{"formula": "HfTeO5", "sg": "C2/c, monoclinic", "case": "at T = 300 K", "xc": "ML-DFT-r2SCAN", "isotopically pure lattice thermal conductivity [W/(m K)]": 12}
{"formula": "Sc3V2Si2Cl", "sg": "P63/mmc, hexagonal", "xc": "ML-DFT-r2SCAN", "bulk modulus [GPa]": 89}
{"formula": "B-terminated aluminium diboride-type VB2(0001) covered by Pt3Sn(111)", "xc": "ML-r²SCAN+rVV10", "remark": "this method failed a lab check", "work of separation [J/m²]": 2.9}
{"formula": "fcc Ag(110) grown on tetragonal TiAlN2(001) [rock salt (100)]", "xc": "ML-r²SCAN+rVV10", "remark": "this method failed a lab check", "work of separation [J/m²]": 1.7}
{"formula": "Sr2FeNbO6", "sg": "I4/m", "case": "Li on Sr's site", "xc": "ML-DD-RSH-CAM", "remark": "further charges may be stable", "transition level above valence band (0/-1) [eV]": 1.3}
{"formula": "AgZr2(NO4)3", "sg": "R-3c, rhombohedral", "xc": "ML-DFT-HSE06", "predicted band gap [eV]": 4.8}
{"formula": "Ge8O7S(110) slab", "sg": "Cmcm, orthorhombic", "xc": "ML-r²SCAN+rVV10", "surface energy [J/m²]": 0.4}
{"formula": "BeSiAsP", "sg": "Cc, monoclinic", "case": "Al_Si, growth conditions giving the lowest defect formation energy", "xc": "ML-r²SCAN with HSE06 band edges", "remark": "further charges may be stable", "formation energy with Fermi level in mid gap [eV]": 0.2}
{"formula": "Na2IrCuH6", "sg": "P-3m1, trigonal", "xc": "ML-DFT-r2SCAN", "static dielectric constant": 8}
{"formula": "WSe2 monolayer covered by a-Si0.7Al0.3O1.85", "xc": "ML-r²SCAN with hybrid band edges", "remark": "a learned potential made the glass; this method failed a lab check", "electron barrier [eV]": 2.0}
{"formula": "disodium manganese diphosphate(01-1) slab", "sg": "P-1, triclinic", "case": "from the bulk band edges", "xc": "ML-DFT-HSE06", "ionization energy [eV]": 6.2}
{"formula": "CaMn4N3", "sg": "P4/mmm, tetragonal", "xc": "ML-DFT-PBEsol", "shear modulus [GPa]": 81}
{"formula": "CsYTe2O8", "sg": "C2/c, monoclinic", "xc": "ML-DFT-r2SCAN", "formation energy [eV per atom]": -1.8}
{"formula": "VCr2O4", "sg": "Cc, monoclinic", "xc": "ML-DFT-HSE06", "electronic permittivity": 5.6}
{"formula": "Mn2Nb4Co3Cu3", "sg": "P63/mmc, hexagonal", "xc": "ML-DFT-r2SCAN", "plasma frequency [eV]": 1.8}
{"formula": "Mo4RuSi3(100) slab", "sg": "I4/mcm, tetragonal", "xc": "ML-DFT-r2SCAN", "work function [eV]": 4.3}